Surrogate-model predictions

Crystal	Symmetry	System	Theory	Remark	Result
β-Ga2O3	C2/m	Si-on-Ga substitution directly beside Co at an interstitial site	ML-estimated HSE06	shallow levels aren't counted	+3/+2 thermodynamic level below the CBM 2.03 eV
cubic BN	-	Nb_B-B_i complex	ML-HSE06	shallow levels aren't counted	transition level below conduction band (-1/-2) 0.03 eV
quartz-type GeO2	-	C on Ge's site next to Zn on Ge's site	surrogate HSE06	shallow levels aren't counted	depth of the 0/-1 level below the CBM 3.37 eV
hafnon, HfSiO4	-	complex of F substituting for O and Ta at a Si site	ML-estimated HSE06	shallow levels aren't counted	-1/-2 thermodynamic level below the CBM 1.14 eV
θ-Al2O3	-	O vacancy and a single Be atom replacing Al on neighbouring sites	estimated HSE06	shallow levels aren't counted	CBM-referenced depth of ε(+1/-1) 2.25 eV
rutile SnO2	P42/mnm	single Si atom replacing Sn with Ti on the Sn sublattice as its nearest neighbour	surrogate HSE06	shallow levels aren't counted	energy of the +1/0 transition below the conduction band bottom 2.11 eV
zircon (ZrSiO4)	-	Ga at a site normally held by Si directly beside a single Ca atom replacing Si	ML-predicted HSE06	shallow levels aren't counted	ε(0/-1) measured down from the conduction band edge 5.33 eV
ferroelectric orthorhombic HfO2	-	C on O's site next to interstitial F	ML-predicted HSE06	shallow levels aren't counted	+1/0 thermodynamic level below the CBM 2.8 eV
rutile TiO2	P42/mnm	nearest-neighbor pair of tungsten on the titanium site and arsenic in place of one oxygen atom	estimated HSE06	shallow levels aren't counted	ε(+5/+3) measured down from the conduction band edge 1.72 eV
4H-SiC	-	Ag on Si's site next to N on Si's site	ML-predicted HSE06	shallow levels aren't counted	energy of the -1/-2 transition below the conduction band bottom 1.07 eV
wurtzite ZnO	-	first-neighbour pair formed by the Si-on-Zn substitution and I substituting for O	estimated HSE06	shallow levels aren't counted	+3/+1 transition level relative to the CBM (downward) 0.23 eV
zinc-blende GaAs	-	In_Ga-Cl_i complex	estimated HSE06	shallow levels aren't counted	E_C − ε(+1/-1) 0.66 eV
crystalline InGaZnO4, with Ga and Zn ordered in rows	-	complex of one Sr atom in place of a host Zn atom and a single N atom replacing O at nearest-neighbour separation	ML-estimated HSE06	shallow levels aren't counted	energy of the +4/+2 transition below the conduction band bottom 1.96 eV